Ca3Mn2Mg4O14 in C2/c, at a temperature of 300 K by ML-r²SCAN+U => isotopically pure lattice thermal conductivity 4.3 W/(m K)
Li2CuBN2 in P4_2/mnm by ML-DFT-r2SCAN => mean lattice thermal conductivity with one isotope of each element at 300 K by the Boltzmann equation in r2SCAN 7.4 W/(m K)